Th2Co2Al [Cmmm, orthorhombic], (010)-oriented surface | an ML model of the study of adsorption in HSE06+D4 (starting from r²SCAN's structures) | adsorption energy of H by HSE06+D4 -0.82 eV
K2Te2O5 [P2_1/c, monoclinic], interchange of one Te atom and one K atom, charge: 0 | ML-r²SCAN+rVV10 | energy to exchange two nearby atoms 2.05 eV
Zr9Al6B3S17 [P4mm] | ML-r2SCAN meta-GGA | bulk modulus 111 GPa
YRhSn2 [Cmcm, orthorhombic] | ML-r2SCAN meta-GGA | plasma frequency 3.92 eV
KPrMo2O8 [C2/c, monoclinic] | ML-r²SCAN+U+rVV10 (remark: 4f levels left out) | predicted band gap 3.77 eV
Ca3Al2N4 [P2_12_12_1, orthorhombic], (100)-oriented surface | ML-r2SCAN meta-GGA | ionization potential 2.55 eV
Ti2MnAl3 [P6_3/mmc, hexagonal], interchange of one Al atom and one Ti atom, charge: 0 | ML-r2SCAN meta-GGA | energy to exchange two nearby atoms 1.28 eV
RbNa2NbO4 [I-42m, tetragonal] | ML-r2SCAN meta-GGA | electron effective mass 0.56 m_e